Machine-learning estimates, not calculations

2H-molybdenum disulfide, Mg-on-Mo substitution next to a Nb-on-Mo substitution by ML-estimated HSE (remark: shallow levels aren't counted) → (2−/−) CTL above the VBM 0.75 eV
monoclinic HfO2 [P21/c], P on Hf's site next to Sc on Hf's site by ML-estimated HSE (remark: shallow levels aren't counted) → (2−/0) CTL above the VBM 4.25 eV
tungstenite (tungsten disulfide) [P63/mmc], Se-on-S substitution next to Ni in an interstitial position by ML-HSE (remark: shallow levels aren't counted) → (0/+) CTL above the VBM 0.62 eV
diamond (carbon), substitutional Be atom next to K in an interstitial position by estimated HSE (remark: shallow levels aren't counted) → (0/+) CTL above the VBM 0.87 eV
2H-tungsten diselenide [P63/mmc], Si-on-W substitution next to a vacant W site by ML-estimated HSE (remark: shallow levels aren't counted) → (2−/−) CTL above the VBM 0.77 eV
4H-silicon carbide, Ge-on-C substitution next to Co in an interstitial position by ML-estimated HSE (remark: shallow levels aren't counted) → (−/0) CTL above the VBM 3.07 eV
A-type lanthanum oxide, Fe-on-La substitution next to Co in an interstitial position by ML-estimated HSE (remark: shallow levels aren't counted) → (3−/2−) CTL above the VBM 4.89 eV
h-BN [P63/mmc], Sr on B's site next to interstitial Na by ML-predicted HSE (remark: shallow levels aren't counted) → (+/2+) CTL above the VBM 0.29 eV
zinc-blende AlAs [F-43m], Be on Al's site next to Mn on Al's site by ML-estimated HSE (remark: shallow levels aren't counted) → (−/0) CTL above the VBM 0.59 eV
α-alumina [R-3c], Ga-on-Al substitution next to Ni in an interstitial position by surrogate HSE (remark: shallow levels aren't counted) → (2+/3+) CTL above the VBM 0.8 eV
IGZO [P2/m], La-on-Zn substitution next to a vacant Ga site, ordered alloy structure by surrogate HSE (remark: shallow levels aren't counted) → (2−/−) CTL above the VBM 1.44 eV
sinoite (disilicon dinitride oxide), F-on-O substitution next to a S-on-O substitution by surrogate HSE (remark: shallow levels aren't counted) → (+/2+) CTL above the VBM 0.3 eV
m-zirconia, Ga-on-Zr substitution next to a Se-on-O substitution by ML-HSE (remark: shallow levels aren't counted) → (−/+) CTL above the VBM 2 eV
ordered Hf0.5Zr0.5O2 [Pc], P-on-O substitution next to a vacant Hf site, ordered alloy structure by ML-predicted HSE (remark: shallow levels aren't counted) → (3+/5+) CTL above the VBM 1.65 eV
wurtzite GaN [P63mc], Mn on Ga's site next to interstitial K by estimated HSE (remark: shallow levels aren't counted) → (0/+) CTL above the VBM 1.2 eV
α-germanium, Cl in an interstitial position next to K in an interstitial position by ML-predicted HSE (remark: shallow levels aren't counted) → (+/2+) CTL above the VBM 0.41 eV
anatase titanium dioxide [I41/amd], Cu in an interstitial position next to Ni in an interstitial position by ML-predicted HSE (remark: shallow levels aren't counted) → (2+/3+) CTL above the VBM 2.34 eV
rutile SnO2 [P42/mnm], Ca on Sn's site next to In on Sn's site by estimated HSE (remark: shallow levels aren't counted) → (3−/2−) CTL above the VBM 1.96 eV
cubic yttrium oxide, Ga-on-O substitution next to a K-on-Y substitution by ML-HSE (remark: shallow levels aren't counted) → (+/3+) CTL above the VBM 2.29 eV
zinc-blende ZnS [F-43m], Ga on Zn's site next to Ga on Zn's site by ML-estimated HSE (remark: shallow levels aren't counted) → (0/2+) CTL above the VBM 2.58 eV
rhombohedral perovskite lanthanum aluminate, Al antisite on the La site next to a Ge-on-Al substitution by ML-HSE (remark: shallow levels aren't counted) → (+/2+) CTL above the VBM 0.23 eV
β-gallium oxide, In-on-Ga substitution next to a Li-on-Ga substitution by ML-estimated HSE (remark: shallow levels aren't counted) → (−/0) CTL above the VBM 1.36 eV
cubic gallium phosphide, Hf-on-Ga substitution next to a vacant P site by surrogate HSE (remark: shallow levels aren't counted) → (−/0) CTL above the VBM 1.49 eV
ZB gallium arsenide, W-on-Ga substitution next to a Zn-on-Ga substitution by ML-predicted HSE (remark: shallow levels aren't counted) → (0/+) CTL above the VBM 0.67 eV